Estimates for ideal, clean interfaces

Q: What does ML-r²SCAN+rVV10 give for P63/mmc Zr(10-10) on P-31c Ti6O(10-10)?
A: The interfacial work of separation is 4.07 J/m2.

Task: estimate the ML-r²SCAN+rVV10 result for P6₃/mmc AlTi₄N₃(0001) on top of P-3m1 Rb₂PtC₂(11-20) (remark: this method failed a lab check: work of separation).
Answer: interfacial work of separation 1.57 J/m2

Q: What does ML-r²SCAN+rVV10 give for Fm-3m Ag(111) on top of Pnma PbBr₂(100) (remark: this method failed a lab check: work of separation)?
A: The interfacial work of separation is 0.35 J/m2.

Q: What does ML-r²SCAN+rVV10 give for P4/mmm MnAl(001) on top of P-3m1 CaZn₂As₂(0001) (remark: this method failed a lab check: work of separation)?
A: The interfacial work of separation is 1.98 J/m2.

Task: estimate the ML-r²SCAN+rVV10 result for I4/mcm Ta₂Si(112) on top of Cmcm YSi(001).
Answer: interfacial work of separation 3.01 J/m2

Q: What does ML-r²SCAN+rVV10 give for P4₂/mnm MgSb₂O₆(101) on top of R-3m CuAlO₂(11-20)?
A: The interfacial work of separation is 1.2 J/m2.

Q: What does ML-r²SCAN+rVV10 give for Ag(001) on LaOCl(001) (matlockite structure) (remark: this method failed a lab check: a work of adhesion's change between two substrates)?
A: The interfacial work of separation is 0.46 J/m2.

Q: What does ML-r²SCAN+rVV10 give for P4/mmm MnPd(101) on top of Fm-3m Mg₂Si(111) (remark: this method failed a lab check: work of separation)?
A: The interfacial work of separation is 2.16 J/m2.

Task: estimate the ML-r²SCAN+rVV10 result for Fm-3m Cu(111) on top of C2/m Ga₄GeO₈(20-1) (remark: this method failed a lab check: work of separation).
Answer: interfacial work of separation 0.71 J/m2

Q: What does ML-r²SCAN+rVV10 give for Fm-3m Pt(110) on top of Fd-3m MgCu₂(110)?
A: The interfacial work of separation is 4.65 J/m2.

Task: estimate the ML-r²SCAN+rVV10 result for Cmcm ZrTe₅(010) on top of Pnma BaH₂(001) (remark: this method failed a lab check: work of separation).
Answer: interfacial work of separation 0.36 J/m2

Task: estimate the ML-r²SCAN+rVV10 result for Cmcm NaAlF4(010) on R-3c NaNO3(10-11).
Answer: interfacial work of separation 0.38 J/m2